Rough figures, taken from calculations and perturbed at random.

System: Si on Al's site next to Si on Al's site in alpha-Al2O3 (R-3c); functional: approximate HSE; E_bind for neutral pair from neutral constituents (energy cost of separating the pair): 2.0 eV.
Approximate HSE E_bind for neutral pair from neutral constituents (energy cost of separating the pair) for the H-N pair (H_i–N_O) in rutile GeO2: 4.2 eV.
For the Sn-Au pair (Sn_Si–Au_Si) in diamond cubic Si, we find the approximate HSE E_bind for neutral pair from neutral constituents (energy cost of separating the pair) to be 0.46 eV.
Estimated E_bind for neutral pair from neutral constituents (energy cost of separating the pair) for the H-P pair (H_i–P_N) in wurtzite GaN (P63mc) (approximate HSE): about 0.3 eV.
Approximate HSE E_bind for neutral pair from neutral constituents (energy cost of separating the pair) for the Sn-B pair (Sn_Si–B_Si) in α-quartz SiO2 (P3221): about 0.36 eV.
The E_bind for neutral pair from neutral constituents (energy cost of separating the pair) for the vacancy-Mg pair (v_Ga–Mg_Ga) in zincblende GaAs (remark: Mg_Ga–v_Ga(0) can rearrange into a lower defect; the host may rearrange around Mg_Ga–v_Ga(0); Mg_Ga–v_Ga can rearrange into a lower defect; v_Ga can rearrange into a lower defect), according to approximate HSE, is 1.0 eV.
The approximate HSE prediction for the E_bind for neutral pair from neutral constituents (energy cost of separating the pair) of the H-H pair (H_i–H_i) in zincblende GaP (F-43m) is 2.90 eV.
At the approximate HSE level, the E_bind for neutral pair from neutral constituents (energy cost of separating the pair) for the vacancy-Ca pair (v_O–Ca_La) in rhombohedral LaAlO3 (R-3c) is about 3.92 eV.
Entry for the Y-N pair (Y_Hf–N_O) in HfO2 (Pca21): approximate HSE E_bind for neutral pair from neutral constituents (energy cost of separating the pair) = about 1.5 eV.
Going by approximate HSE, the E_bind for neutral pair from neutral constituents (energy cost of separating the pair) for the Cu-Mg pair (Cu_i–Mg_Si) in alpha-quartz SiO2 (remark: Mg_Si–Cu_i(0) can rearrange into a lower defect; Mg_Si–Cu_i can rearrange into a lower defect; the host may rearrange around Mg_Si(0)) should be about 8.5 eV.
With exchange and correlation described by approximate HSE, the E_bind for neutral pair from neutral constituents (energy cost of separating the pair) for the vacancy-Cd pair (v_Ga–Cd_Ga) in α-GaN (remark: Cd_Ga–v_Ga(0) can rearrange into a lower defect; the host may rearrange around Cd_Ga–v_Ga(0); Cd_Ga–v_Ga can rearrange into a lower defect) is 1.26 eV.
Approximate HSE predicts the E_bind for neutral pair from neutral constituents (energy cost of separating the pair) for the vacancy-P pair (v_Si–P_Si) in alpha-quartz SiO2 to be 4.84 eV.
The value we adopt for the approximate HSE E_bind for neutral pair from neutral constituents (energy cost of separating the pair) of C on O's site next to S on O's site in α-quartz SiO2 (P3221) is 0.44 eV.
The approximate HSE E_bind for neutral pair from neutral constituents (energy cost of separating the pair) for Ga on Hf's site next to interstitial H in HfZrO4 (Pc, an ordered alloy) is about 5.21 eV.
The approximate HSE result for the E_bind for neutral pair from neutral constituents (energy cost of separating the pair) of the vacancy-F pair (v_Si–F_O) in sinoite (Si2N2O) (remark: the host may rearrange around F_O–v_Si(0); the host may rearrange around F_O(0); v_Si can rearrange into a lower defect) is about 5.5 eV.
Property: E_bind for neutral pair from neutral constituents (energy cost of separating the pair); system: the Y-Sr pair (Y_Zr–Sr_Zr) in baddeleyite (ZrO2) (remark: the host may rearrange around Sr_Zr–Y_Zr(0); the host may rearrange around Sr_Zr(0)); approximate HSE value: 1.14 eV.
What does approximate HSE give for the E_bind for neutral pair from neutral constituents (energy cost of separating the pair) of the Nb-Cl pair (Nb_Mo–Cl_S) in 2H-MoS2 (P63/mmc)? 1.77 eV.
